Cu2Zn8Ga (space group C2/m, No. 12) by ML-r2SCAN => minimum principal-axis bare plasma energy ħω_p,min 7.33 eV
BaLa2FeSe5 (space group I4/mcm, No. 140), (1 0 1) surface plane by ML-r2SCAN => directionally averaged tensile surface stress 0.24 N/m
Na2PdH6 (space group Fm-3m, No. 225) by ML-r²SCAN shifted to the HSE06 gap => direct-transition absorption onset at α = 1 × 10⁴ cm⁻¹ 4.84 eV
Ba3TeSe2 (space group P-3m1, No. 164) by ML-r²SCAN+rVV10 => DOS effective mass m_d* of the conduction band 1.02 m_0
Ba4LiCu3O9 (space group Pm-3n) by ML-r2SCAN => imaginary dielectric function ε_2 (interband only) at 0.5 eV 14.4
Ba4SnOs2O12 (space group R-3m) by ML-r²SCAN+U => estimated band gap including spin-orbit coupling 0.01 eV
Zr3Co2Cu (space group Cmmm, No. 65) by ML-r2SCAN => spin polarization of the current 27 %
Ca17CoO18 (space group P-3m1, No. 164) by ML-r²SCAN+U => elastic modulus (E) 190 GPa
BPd8PtRh2 (space group C2/m, No. 12) by ML-r2SCAN => reflectance (λ = 450 nm) 64.1 %
Ba3RuS5 (space group Pnma, No. 62) by ML-r²SCAN+rVV10 => frequency of the highest phonon mode 399 1/cm
CsBa4B4NO12 (space group C2/c, No. 15) by ML-r2SCAN => average ħω_LO 37.4 meV
LiNpO(PO4) (space group C2/c, No. 15) by ML-r2SCAN => estimated band gap including spin-orbit coupling 1.15 eV